crystal	functional	intergranular segregation free energy [eV]
Au(H) alloy at 550 K	ML-r²SCAN	-0.1
Ag(Cl) alloy at 850 K	ML-r²SCAN	-0.5